In place of calculations or measurements, all entries below give a machine-learned model's estimate of what the named method would yield. Some random noise has been added.

Estimated binding energy (positive if they attract) (between neutral defects) for Fe on Ge's site next to Ni on Si's site in zinc-blende SiGe (F-43m, an ordered alloy) (estimated DFT-HSE06): 0.49 eV.
Next is the vacancy-Sn pair (VSr–SnSr) in antiferrodistortive strontium titanium oxide, where estimated DFT-HSE06 puts the binding energy (positive if they attract) (between neutral defects) at 2.4 eV.
Our estimated DFT-r2SCAN estimate of the work of separation for the Ag (001)/C40-type TaSi2 (0001) boundary decorated with a sheet density of 5.1e14 sulfur atoms per cm² (remark: not checked against measurements) is 0.7 J m-2.
The short answer is that the estimated DFT-HSE06 neutral-state binding energy for a defect pair in monolayer MoTe2 with an added nickel atom on top of the layer next to sulfur on the Mo sublattice is 2.3 eV.
For the Pd (001)-on-B-ended CuAl2-type Mo2B (001) interface carrying a sheet density of 8.2e14 boron atoms per cm² (remark: not checked against measurements), the estimated DFT-r2SCAN work of separation is about 2.4 J m-2.
